# A fitted model's guesses for real and hypothetical materials

With ML-r2SCAN+rVV10 with HSE06 band edges, we obtain for monolayer BiOI on Nb2CS2 (remark: this method failed a lab check) an n-type Schottky barrier height of 0.9 eV. Calculations on Os(0001)/ML BiOCl with ML-r2SCAN+rVV10 with HSE06 band edges (remark: this method failed a lab check) yield an n-type Schottky barrier height of -0.1 eV. With ML-r2SCAN+rVV10 with HSE06 band edges, we obtain for TiTe₂/ML InSe (remark: this method failed a lab check) an n-type Schottky barrier height of 0.9 eV. With ML-r2SCAN+rVV10 with HSE06 band edges, we obtain for ZrSiTe/ML PtS₂ (remark: this method failed a lab check) an n-type Schottky barrier height of 0.8 eV. With ML-r2SCAN+rVV10 with HSE06 band edges, we obtain for Ti₂CCl₂/ML MoSe₂ (remark: this method failed a lab check) an n-type Schottky barrier height of 0.9 eV. With ML-r2SCAN+rVV10 with HSE06 band edges, we obtain for Td-WTe₂/ML TiS₃ (remark: this method failed a lab check) an n-type Schottky barrier height of 0.3 eV. With ML-r2SCAN+rVV10 with HSE06 band edges, we obtain for ZrSiS/ML Bi₂Te₃ (remark: this method failed a lab check) an n-type Schottky barrier height of -0.3 eV. Calculations on NiAl(110)/ML GeS with ML-r2SCAN+rVV10 with HSE06 band edges (remark: this method failed a lab check) yield an n-type Schottky barrier height of 1.1 eV. Calculations on monolayer WSi2N4 on NbC(100) with ML-r2SCAN+rVV10 with HSE06 band edges (remark: this method failed a lab check) yield an n-type Schottky barrier height of 0.5 eV. Calculations on monolayer HfS2 on ZrN(100) with ML-r2SCAN+rVV10 with HSE06 band edges (remark: this method failed a lab check) yield an n-type Schottky barrier height of 0.2 eV. Calculations on PtTe₂/ML SnO with ML-r2SCAN+rVV10 with HSE06 band edges (remark: this method failed a lab check) yield an n-type Schottky barrier height of 2.0 eV. Calculations on Ta(110)/ML SnSe₂ with ML-r2SCAN+rVV10 with HSE06 band edges (remark: this method failed a lab check) yield an n-type Schottky barrier height of 0.6 eV. With ML-r2SCAN+rVV10 with HSE06 band edges, we obtain for TiSe₂/ML MoTe₂ (remark: this method failed a lab check) an n-type Schottky barrier height of 1.4 eV. Calculations on RuAl(110)/ML InSe with ML-r2SCAN+rVV10 with HSE06 band edges (remark: this method failed a lab check) yield an n-type Schottky barrier height of 0.8 eV. Calculations on Pd(111)/ML BiOI with ML-r2SCAN+rVV10 with HSE06 band edges (remark: this method failed a lab check) yield an n-type Schottky barrier height of -0.2 eV. With ML-r2SCAN+rVV10 with HSE06 band edges, we obtain for TiN(110)/ML α-In₂Se₃ (octahedral In down) (remark: this method failed a lab check) an n-type Schottky barrier height of -0.1 eV.